Surrogate-model predictions

P-62m CaAgAs(0001) on I41/amd LuVO4(100) by ML-estimated r2SCAN+rVV10 → interface separation energy 1.02 J m-2
P-3m1 AgScSe2(0001) on Pnma SrZnO2(100) by ML-estimated r2SCAN+rVV10 → interface separation energy 1.04 J m-2
TaAs(001) with a ZrB2(11-20) overlayer by ML-estimated r2SCAN+rVV10 → interface separation energy 4.99 J m-2
Cr2O3(0001) with a BaSnF6(11-20) overlayer by ML-estimated r2SCAN+rVV10 → interface separation energy 0.49 J m-2
CdTe(110) with a LaMg3(110) overlayer by ML-estimated r2SCAN+rVV10 (remark: this method failed a lab check: work of separation) → interface separation energy 1.18 J m-2
HfRu(110) with a RuO2(110) overlayer by ML-estimated r2SCAN+rVV10 → interface separation energy 4.34 J m-2
Cmcm InPO4(011) on Pca21 ZrO2(100) by ML-estimated r2SCAN+rVV10 → interface separation energy 1.64 J m-2
CaCl2(110) with a PtSn2(110) overlayer by ML-estimated r2SCAN+rVV10 (remark: this method failed a lab check: work of separation) → interface separation energy 0.27 J m-2
NaCl(110) with an IrO2(110) overlayer by ML-estimated r2SCAN+rVV10 (remark: this method failed a lab check: work of separation) → interface separation energy 0.89 J m-2
LiF(110)/Li(110) interface by ML-estimated r2SCAN+rVV10 (remark: this method failed a lab check: a work of adhesion's change between two substrates) → work of interfacial separation per unit area 0.8 J m-2
hexagonal GaN(0001)A with a cubic C(111) overlayer by ML-estimated r2SCAN+rVV10 → interface separation energy 1.62 J m-2
Pm-3m NdCd(100) on Pna21 MgGeN2(010) by ML-estimated r2SCAN+rVV10 (remark: this method failed a lab check: work of separation) → interface separation energy 2.95 J m-2
Fm-3m BaSe(100) on P42/mnm MgSb2O6(001) by ML-estimated r2SCAN+rVV10 → interface separation energy 1.82 J m-2
Pnma SnSe(100) on P-3m1 MgCl2(0001) by ML-estimated r2SCAN+rVV10 → interface separation energy 0.22 J m-2
TiNiSn(110) with a Cu2GeTe3(010) overlayer by ML-estimated r2SCAN+rVV10 (remark: this method failed a lab check: work of separation) → interface separation energy 2.31 J m-2
TaO2(101) with a Pd5B2(100) overlayer by ML-estimated r2SCAN+rVV10 → interface separation energy 2.66 J m-2
PbF2(111) with a cubic CdS(111)A overlayer by ML-estimated r2SCAN+rVV10 → interface separation energy 0.71 J m-2
P63/mmc Zr3Al3C5(0001) on R32 Ni3Se2(10-11) by ML-estimated r2SCAN+rVV10 → interface separation energy 2.01 J m-2
Cu2GeTe3(121) with a Mo5Ge3(110) overlayer by ML-estimated r2SCAN+rVV10 → interface separation energy 2.42 J m-2
Ag2SiS3(10-1) with an InGaO3(0001) overlayer by ML-estimated r2SCAN+rVV10 → interface separation energy 0.61 J m-2
Ti6Ge5(011) with a HoRh(110) overlayer by ML-estimated r2SCAN+rVV10 → interface separation energy 2.86 J m-2
RuSi(110)/Pt(001) interface by ML-estimated r2SCAN+rVV10 (remark: this method has passed no lab check, and failed one on pairs that react) → work of interfacial separation per unit area 4.2 J m-2
RuO2(110)/Ga(010) interface by ML-estimated r2SCAN+rVV10 (remark: this method has passed no lab check, and failed one on pairs that react) → work of interfacial separation per unit area 2.23 J m-2
TiO(001) with a Ca(111) overlayer by ML-estimated r2SCAN+rVV10 → interface separation energy 2.16 J m-2